Values estimated by a neural network for materials that may not exist:

compound  symmetry  theory  reflectance (633 nm) [%]
NiBaZnN  P4mm  ML-DFT-r2SCAN  45.7
Na2Al2CoNi5Sn  Imm2  ML-DFT-r2SCAN  59.4
Sr3Pd4Al2  C2/m  ML-DFT-r2SCAN  62.6
Cu1 Ir2 La5  I4/mcm  ML-DFT-r2SCAN  62.0
La8 Mn5 Ni2 Si1  P6/mmm  ML-DFT-r2SCAN  59.1
Ba4CaMg2  R-3m  ML-DFT-r2SCAN  54.7
Ba1 Cu4 Ga3 Ni1 Y1  P-4m2  ML-DFT-r2SCAN  63.9
Al1 Na1 Zn1  Pnma  ML-DFT-r2SCAN  63.3
Sc13In3Ag3Ru3  C2/c  ML-DFT-r2SCAN  51.7
Au3 Ti4 Zn2  C2/m  ML-DFT-r2SCAN  54.8
Ge1 Mn1 W6  P-6m2  ML-DFT-r2SCAN  57.2
Au1 Ga4 Sr2 Zn3  P-4m2  ML-DFT-r2SCAN  64.1
Cu7 Y2  Cmcm  ML-DFT-r2SCAN  64.6
Ga4 Pb1 Sr1  Cmcm  ML-DFT-r2SCAN  74.4
Fe1 O2 Ta3  Pmmm  ML-DFT-r2SCAN  53.2
Mn3 Nb4  Cm  ML-DFT-r2SCAN  61.4
Mo1 Ni3 W4  P4/mmm  ML-DFT-r2SCAN  61.2
Ga2 Ir2 Mn1  P-3m1  ML-DFT-r2SCAN  51.6
Mo3 Nb1 Ti1  Cm  ML-DFT-r2SCAN  62.5
La2 Mg4 Ni1 Pt1  Amm2  ML-DFT-r2SCAN  60.8
Cu1 Hf3 Mg16 Sc20  P4/mmm  ML-DFT-r2SCAN  57.7
Ni1 Ru2 Zr1  P4/mmm  ML-DFT-r2SCAN  61.6
Co1 Li1 Ni1  P-3m1  ML-DFT-r2SCAN  62.5
Fe1 Ge1 Mn2 P1  P4/mmm  ML-DFT-r2SCAN  53.5
Ti5NbIr6  Immm  ML-DFT-r2SCAN  58.8
Ba2Ca3In5Ga4  C2/m  ML-DFT-r2SCAN  56.8
Hf1 Mg1 S4 Sc1  Imma  ML-DFT-r2SCAN  8.9
Ag2 Sc2 Y1  P4/mbm  ML-DFT-r2SCAN  58.6
SiPd2Au2  Cmc21  ML-DFT-r2SCAN  56.4
Ba2 In1 Mg1  Amm2  ML-DFT-r2SCAN  51.1
Ga5 Pd1  I4/mcm  ML-DFT-r2SCAN  71.3
Co1 Cr1 Rh1  Imm2  ML-DFT-r2SCAN  64.9